Surrogate-model predictions

Task: estimate the estimated HSE06 result for a complex of a Cr atom at an interstitial site and a F interstitial in Si-I.
Answer: binding energy (positive if they attract) (Cr_i(+1) + F_i(-1) → Cr_i–F_i(0)) 1.06 eV

Q: What does estimated HSE06 give for a complex of a single O atom replacing C and Ag occupying one C site at nearest-neighbour separation in 4H-SiC?
A: The binding energy when E_F lies at mid-gap is 2.2 eV.

Q: What does ML-predicted HSE06 give for the Ga monovacancy and the Mn_Ga substitutional defect side by side in zinc-blende GaAs (remark: shallow levels aren't counted)?
A: The +1/0 level relative to the VBM is 0.09 eV.

Task: estimate the estimated HSE06 result for the C-on-O substitution next to N on the O sublattice in monoclinic Ga2O3 (remark: shallow levels aren't counted).
Answer: +4/+3 charge-state transition energy above the VBM 0.95 eV

Q: What does ML-estimated HSE06 give for the nearest-neighbour configuration of the S_O substitutional defect and one C atom in an interstitial position in α-quartz SiO2 (P3221)?
A: The binding energy (positive if they attract) (Fermi level at the valence band's top) is -0.34 eV.

Q: What does ML-HSE06 give for an iron atom at an interstitial site beside rhenium at a hafnium site in Hf0.5Zr0.5O2 in hafnia's polar orthorhombic form, with Hf and Zr in alternate (001) planes?
A: The complex binding energy, Re_Hf(+2) + Fe_i(+1) → Re_Hf–Fe_i(+3) is 0.12 eV.

Task: estimate the estimated HSE06 result for one W atom in place of a host Hf atom and Be occupying one Hf site on neighbouring sites in monoclinic HfO2 (P21/c).
Answer: binding energy (positive if they attract) (Be_Hf(-2) + W_Hf(-1) → Be_Hf–W_Hf(-3)) -0.21 eV

Q: What does ML-HSE06 give for Be_int in the 0 charge state in SiGe (ordered zinc-blende)?
A: The long-range migration barrier is 0.84 eV.

Q: What does ML-predicted r2SCAN give for vacancy-mediated C_Te (V_Te partner), q = 0 in ZnTe (zinc-blende)?
A: The energy barrier for diffusion (excluding formation) is 1.82 eV.

Task: estimate the ML-HSE06 result for O at an interstitial site immediately neighbouring one Ca atom in place of a host Zr atom in monoclinic ZrO2 (remark: shallow levels aren't counted).
Answer: transition level above valence band (0/-2) 1.7 eV

Q: What does surrogate HSE06 give for As on O's site next to interstitial Li in α-Al2O3?
A: The binding energy (positive if they attract) (As_O(+2) + Li_i(+1) → As_O–Li_i(+3)) is -0.34 eV.

Q: What does ML-predicted HSE06 give for S on Ge's site next to interstitial Li in diamond-cubic Ge (remark: shallow levels aren't counted)?
A: The ε(+1/-1) above the valence band maximum is 0.73 eV.

Q: What does ML-estimated HSE06 give for a missing gallium atom beside phosphorus in place of one gallium atom in wurtzite GaN (remark: shallow levels aren't counted)?
A: The position of the +2/+1 level above the VBM is 0.46 eV.

Task: estimate the ML-estimated HSE06 result for a Sc atom occupying a Ga site next to a Zn atom occupying a Ga site in InGaZnO4 (P2/m) (an ordered alloy) (remark: shallow levels aren't counted).
Answer: position of the 0/-1 level above the VBM 0.64 eV

Task: estimate the ML-predicted HSE06 result for vacancy-assisted Te on O sites (with V_O) [+2] in La2O3 (P-3m1) (hexagonal).
Answer: rate-limiting migration barrier 2.1 eV

Task: estimate the ML-HSE06 result for Mg on the B site paired with the B vacancy in h-BN (P63/mmc) (remark: shallow levels aren't counted).
Answer: transition level for -1/-2 relative to the VBM 3.75 eV

Q: What does ML-estimated HSE06 give for W substituting for Si directly beside substitutional B on the Si site in zircon (ZrSiO4)?
A: The binding energy for B_Si(-1) + W_Si(-2) → B_Si–W_Si(-3) is -0.32 eV.

Task: estimate the ML-predicted HSE06 result for Sr on Zn's site next to Te on S's site in zinc-blende ZnS.
Answer: binding energy (attraction positive) for Sr_Zn(0) + Te_S(+2) → Sr_Zn–Te_S(+2) 0.3 eV

Task: estimate the ML-predicted HSE06 result for Si at a site normally held by N immediately neighbouring one Fe atom in place of a host Al atom in wurtzite AlN (remark: shallow levels aren't counted).
Answer: transition level below conduction band (+3/+2) 4.74 eV

Task: estimate the ML-estimated HSE06 result for O on La's site next to Sn on La's site in rhombohedral LaAlO3.
Answer: binding energy, neutral complex from neutral partners 2.37 eV

Q: What does surrogate r2SCAN give for Zr in interstitial configuration in the +1 charge state in zinc-blende BAs?
A: The long-range migration barrier is 2.84 eV.